MgRhP (Pnma)
functional: ML-r2SCAN
imaginary dielectric function ε2 (interband only) at 0.5 eV: 44.1

NbZn2 (I41/amd)
functional: ML-r2SCAN
imaginary dielectric function ε2 (interband only) at 0.5 eV: 52

Ga₃Ru₂Pt (P4/mmm)
functional: ML-r2SCAN
imaginary dielectric function ε2 (interband only) at 0.5 eV: 40.8

Ag₅Zn (C2/m)
functional: ML-r2SCAN
imaginary dielectric function ε2 (interband only) at 0.5 eV: 39.3

ZnIn₂Cu₄BPt₄ (P3)
functional: ML-r2SCAN
imaginary dielectric function ε2 (interband only) at 0.5 eV: 73

VTi8 (I4/mmm)
functional: ML-r2SCAN
imaginary dielectric function ε2 (interband only) at 0.5 eV: 54

Nb3Zr (Pm-3n)
functional: ML-r2SCAN
imaginary dielectric function ε2 (interband only) at 0.5 eV: 130

YCuAuAl (F-43m)
functional: ML-r2SCAN
imaginary dielectric function ε2 (interband only) at 0.5 eV: 20.3